Neural-network predictions for real and hypothetical materials (not first-principles results).

ML-r2SCAN gives Sc28In3Te25Se7 (space group P-62m) a room-temperature resistivity of 102 uOhm cm.

ML-r2SCAN gives intermetallic Fe<sub>4</sub>Ag<sub>3</sub>Ga<sub>2</sub> (space group R-3m, No. 166) a room-temperature resistivity of 14.3 uOhm cm.

ML-PBEsol + spin-orbit coupling gives Hf<sub>2</sub>Sc<sub>2</sub>As<sub>2</sub>CN (space group P1, No. 1) a room-temperature resistivity of 32.7 uOhm cm.

ML-PBEsol + spin-orbit coupling predicts that CuPo (space group P63mc) has a room-temperature resistivity of 33.4 uOhm cm.

ML-PBEsol predicts that intermetallic NpSn<sub>3</sub> (space group Cmcm, No. 63) has a room-temperature resistivity of 62 uOhm cm.

ML-r2SCAN predicts that AlVGaCoPt<sub>12</sub> (space group P4mm, No. 99) has a room-temperature resistivity of 26.7 uOhm cm.

ML-PBEsol gives the cobalt oxide Co<sub>8</sub>O (space group Fm-3m, No. 225) a room-temperature resistivity of 13.7 uOhm cm.

ML-r2SCAN predicts that intermetallic ScIn<sub>2</sub>Al (space group Fm-3m, No. 225) has a room-temperature resistivity of 13.9 uOhm cm.

ML-r2SCAN gives intermetallic LaAuSn<sub>2</sub> (space group Pmmm, No. 47) a room-temperature resistivity of 41.1 uOhm cm.

ML-PBEsol gives the gallium hafnium oxide Ga<sub>7</sub>HfO<sub>12</sub> (space group R32, No. 155) a room-temperature resistivity of 27.8 uOhm cm.

ML-r2SCAN predicts that Mn<sub>4</sub>Al<sub>5</sub>Si<sub>5</sub>Ge<sub>10</sub> (space group Cmcm, No. 63) has a room-temperature resistivity of 77 uOhm cm.

ML-r2SCAN predicts that Ni3CuSi4 (space group Pm) has a room-temperature resistivity of 11.3 uOhm cm.